Estimated by a model fitted to DFT

With surrogate r²SCAN+rVV10, we obtain for SrH₂(011) [Pnma] covered by MoP(101̄0) [P6̄m2] (remark: this method failed a lab check: work of separation) a work of separation of 1.27 J/m².
Calculations on Ca₃BN₃(110) [P4/mmm] covered by BaCu₂S₂(100) [Pnma] with surrogate r²SCAN+rVV10 yield a work of separation of 1.49 J/m².
With surrogate r²SCAN+rVV10, we obtain for ZrO₂(110) [Pca2₁] covered by Fe₂B(001) [I4/mcm] (remark: this method failed a lab check: work of separation) a work of separation of 1.96 J/m².
With surrogate r²SCAN+rVV10, we obtain for a Zr(0001)/Al-ended Ti₃AlC₂(0001) stack (remark: this method has passed no lab check, and failed one on pairs that react) a work of separation of 3.48 J/m².
Calculations on a Cu(111)/TiO2-ended BaTiO₃(001) stack with surrogate r²SCAN+rVV10 (remark: this method failed a lab check: a work of adhesion's change between two substrates) yield a work of separation of 1.17 J/m².
With surrogate r²SCAN+rVV10, we obtain for Zr(0001) on SrMoO3(110) (cubic perovskite structure) (remark: this method has passed no lab check, and failed one on pairs that react) a work of separation of 3.29 J/m².
With surrogate r²SCAN+rVV10, we obtain for ScAs(100) [Fm3̄m] covered by Co(100) [Fm3̄m] a work of separation of 2.37 J/m².
Calculations on Pnma CaTiO3(100) on I-43d Bi4Si3O12(110) with surrogate r²SCAN+rVV10 yield a work of separation of 0.85 J/m².
With surrogate r²SCAN+rVV10, we obtain for Sr₂Si(100) [Pnma] covered by TiSi₂(010) [Cmcm] (remark: this method failed a lab check: work of separation) a work of separation of 1.55 J/m².
With surrogate r²SCAN+rVV10, we obtain for Nb₆C₅(111̄) [C2/m] covered by Dy(101̄0) [P6₃/mmc] a work of separation of 3.46 J/m².
Calculations on TiO₂(112) [I4₁/amd] covered by MnAs(101̄0) [P6₃/mmc] with surrogate r²SCAN+rVV10 (remark: this method failed a lab check: work of separation) yield a work of separation of 0.76 J/m².
Calculations on TiB₂(0001) [P6/mmm] covered by Pd₂Si(0001) [P6̄2m] with surrogate r²SCAN+rVV10 yield a work of separation of 4.72 J/m².